A fitted model's guesses (not calculations).

ML-PBEsol gives a (010)-oriented surface of YScW$_{2}$C$_{3}$ [Cm] a surface energy of 2.35 J/m2.